# Properties predicted by machine learning

- SrCaSi [Pnma], substitutional Pm on the Ca site (Pm_{Ca}): ML-HSE06 hybrid DFT (remark: further charges may be stable; 4f levels left out) transition level above valence band (+1/0) 0.85 eV
- suredaite (PbSnS3): ML-r2SCAN+rVV10 formation energy -0.59 eV/atom
- Ti2Tc5Ge2 [P3m1], neutral Ge vacancy (V_{Ge}), Ge-rich conditions: ML-r2SCAN meta-GGA formation energy 2.90 eV
- HfW2 on 3C-SiC(001): ML-r2SCAN with HSE06 band edges (remark: this method failed a lab check) electron barrier 0.44 eV